Estimated by a model fitted to DFT

compound	symmetry	system	theory	remark	result
c-Si	-	substitutional antimony on the silicon sublattice next to interstitial sodium	ML-HSE06	shallow levels aren't counted	depth of the +2/0 level below the CBM 0.16 eV
wurtzite GaN	-	extra, interstitial chromium atom beside fluorine at a nitrogen site	ML-HSE06	-	neutral binding energy 1.14 eV
3C-SiC	-	Nb_C–V_C complex [-2]	estimated HSE06	-	migration enthalpy 4.81 eV
zinc-blende ZnSe	F-43m	nearest-neighbour pair of an extra Cu atom between lattice sites and the Sn-on-Zn substitution	surrogate HSE06	shallow levels aren't counted	(+3/+1) level measured from the valence band maximum 1.06 eV
β-Ga2O3	C2/m	1NN complex of the Li_i defect with the H interstitial	ML-predicted HSE06	shallow levels aren't counted	energy of the +2/0 transition above the valence band top 4.06 eV
baddeleyite-type HfO2	-	B on Hf's site next to Ba on Hf's site	ML-estimated HSE06	shallow levels aren't counted	thermodynamic charge transition level (-1/-3) from the valence band 2.29 eV
alpha-Al2O3	R-3c	Co interstitial beside Ta on the Al site	ML-estimated HSE06	-	fixed-charge binding energy (q = 0) 1.47 eV
low quartz (SiO2)	-	C on Si's site next to Ga on O's site	estimated HSE06	-	pair binding energy at total charge -1 2.19 eV